Machine-learning estimates, not calculations

{"compound": "cubic Ir", "space_group": "Fm-3m", "system": "Ir-vacancy-assisted migration of Ir-site Au, fcc", "method": "ML-predicted r2SCAN meta-GGA", "migration barrier [eV]": 2.47}
{"compound": "hexagonal SiC", "space_group": "P63mc", "system": "diffusion of interstitial Mn, 4H, singly negative", "method": "ML-estimated r2SCAN meta-GGA", "migration barrier [eV]": 2.2}
{"compound": "monoclinic ZrO2", "space_group": "P21/c", "system": "diffusion of interstitial B, monoclinic, singly negative", "method": "surrogate r2SCAN meta-GGA", "migration barrier [eV]": 1.82}
{"compound": "HfO2", "space_group": "P21/c", "system": "Se migration by the interstitial mechanism, monoclinic, charge 0", "method": "ML-predicted r2SCAN meta-GGA", "migration barrier [eV]": 2.02}
{"compound": "cubic C", "space_group": "Fd-3m", "system": "diffusion of interstitial As, diamond-cubic, net charge 0", "method": "estimated r2SCAN meta-GGA", "migration barrier [eV]": 4.44}
{"compound": "cubic GaSb", "space_group": "F-43m", "system": "diffusion of interstitial Ge, zinc-blende, net charge 0", "method": "estimated HSE06 hybrid DFT", "migration barrier [eV]": 0.66}
{"compound": "ZnTe", "space_group": "F-43m", "system": "F migration by the vacancy mechanism, zinc-blende, on Te's site, paired with a vacancy of Te, charge +1", "method": "ML-estimated r2SCAN meta-GGA", "migration barrier [eV]": 2.04}
{"compound": "orthorhombic Si2N2O", "space_group": "Cmc21", "system": "diffusion of interstitial Ti, orthorhombic, net charge +4", "method": "ML-estimated r2SCAN meta-GGA", "migration barrier [eV]": 1.26}
{"compound": "cubic BAs", "space_group": "F-43m", "system": "B-vacancy-assisted migration of B-site Li, zinc-blende, triply negative", "method": "estimated HSE06 hybrid DFT", "migration barrier [eV]": 3.54}
{"compound": "cubic GaP", "space_group": "F-43m", "system": "diffusion of interstitial B, zinc-blende, net charge 0", "method": "surrogate r2SCAN meta-GGA", "migration barrier [eV]": 0.86}
{"compound": "rhombohedral TaLiO3", "space_group": "R3c", "system": "diffusion of interstitial Hf, rhombohedral, doubly positive", "method": "ML-estimated r2SCAN meta-GGA", "migration barrier [eV]": 1.89}
{"compound": "AlN", "space_group": "P63mc", "system": "Ta migration by the interstitial mechanism, wurtzite, charge +3", "method": "ML-estimated HSE06 hybrid DFT", "migration barrier [eV]": 1.8}
{"compound": "cubic Cu2O", "space_group": "Pn-3m", "system": "diffusion of interstitial vanadium, cuprite, net charge +5", "method": "ML-r2SCAN meta-GGA", "migration barrier [eV]": 1.01}
{"compound": "orthorhombic YF3", "space_group": "Pnma", "system": "diffusion of interstitial Bi, orthorhombic, net charge +5", "method": "estimated HSE06 hybrid DFT", "migration barrier [eV]": 2.36}
{"compound": "cubic ordered Si0.5Ge0.5", "space_group": "F-43m", "system": "diffusion of interstitial S, ordered zinc-blende, singly positive", "method": "ML-estimated r2SCAN meta-GGA", "migration barrier [eV]": 1.3}
{"compound": "NiSi2", "space_group": "Fm-3m", "system": "N migration by the vacancy mechanism, fluorite-type, on Ni's site, paired with a vacancy of Ni", "method": "estimated r2SCAN meta-GGA", "migration barrier [eV]": 2.96}
{"compound": "tetragonal GeO2", "space_group": "P42/mnm", "system": "Ge-vacancy-assisted migration of Ge-site Cd, rutile, net charge -6", "method": "ML-predicted r2SCAN meta-GGA", "migration barrier [eV]": 2.41}
{"compound": "monoclinic ordered Hf0.5Zr0.5O2", "space_group": "Pc", "system": "diffusion of interstitial N, ordered ferroelectric, net charge +5", "method": "ML-predicted r2SCAN meta-GGA", "migration barrier [eV]": 1.6}
{"compound": "tetragonal TiSrO3", "space_group": "I4/mcm", "system": "diffusion of interstitial F, tetragonal, singly positive", "method": "estimated HSE06 hybrid DFT", "migration barrier [eV]": 2.15}
{"compound": "cubic Sc2O3", "space_group": "Ia-3", "system": "diffusion of interstitial Sb, bixbyite, triply positive", "method": "ML-predicted HSE06 hybrid DFT", "migration barrier [eV]": 1.88}
{"compound": "cubic Si", "space_group": "Fd-3m", "system": "diffusion of interstitial Mg, diamond-cubic, net charge 0", "method": "estimated r2SCAN meta-GGA", "migration barrier [eV]": 1.21}
{"compound": "cubic CaF2", "space_group": "Fm-3m", "system": "diffusion of interstitial Cr, fluorite-type, singly positive", "method": "ML-estimated r2SCAN meta-GGA", "migration barrier [eV]": 1.7}
{"compound": "hexagonal WS2", "space_group": "P63/mmc", "system": "diffusion of interstitial La, bulk 2H, triply positive", "method": "ML-estimated HSE06 hybrid DFT", "migration barrier [eV]": 1.45}
{"compound": "cubic Rh", "space_group": "Fm-3m", "system": "Rh-vacancy-assisted migration of Rh-site Pt, fcc", "method": "estimated r2SCAN meta-GGA", "migration barrier [eV]": 1.86}